Machine-learning estimates, not calculations

Q: What does ML-predicted HSE06 give for Cd substituting for Hf next to a S atom occupying an O site in monoclinic HfO2?
A: The fixed-charge binding energy (q = 0) is 1.94 eV.

Q: What does ML-estimated HSE06 give for a complex of the Be interstitial and Ti on the Si sublattice at nearest-neighbour separation in 4H-SiC?
A: The fixed-charge binding energy (q = +1) is 1.12 eV.

Task: estimate the ML-HSE06 result for Si on C's site next to interstitial C in diamond (C).
Answer: binding energy (attraction positive) for Si_C(0) + C_i(-2) → Si_C–C_i(-2) 2.79 eV

Task: estimate the ML-estimated HSE06 result for a Hf-on-Al substitution neighboring a vanadium interstitial in wurtzite aluminum nitride in P6$_{3}$mc (remark: shallow levels aren't counted).
Answer: (1+/0) thermodynamic transition level above the valence band edge 4.35 eV

Task: estimate the ML-predicted HSE06 result for the nearest-neighbour configuration of the Li interstitial and Cl at an interstitial site in wurtzite GaN in P63mc (remark: shallow levels aren't counted).
Answer: transition level above valence band (+1/0) 2.06 eV

Task: estimate the ML-predicted HSE06 result for a nearest-neighbor pair of Ti replacing a Zr atom and C substituting for Zr in HfZrO4 in Pc (an ordered alloy).
Answer: binding energy evaluated at the conduction band's bottom -0.48 eV

Task: estimate the surrogate HSE06 result for the Sn_Si-V_N complex in β-Si3N4.
Answer: binding energy (positive if they attract) (Sn_Si(0) + v_N(+1) → Sn_Si–v_N(+1)) 1.68 eV

Task: estimate the estimated HSE06 result for substitutional Na on the Al site in the first coordination shell of P occupying one Al site in alpha-Al2O3 in R-3c.
Answer: binding energy (positive if they attract) (Na_Al(-2) + P_Al(+2) → Na_Al–P_Al(0)) 2.2 eV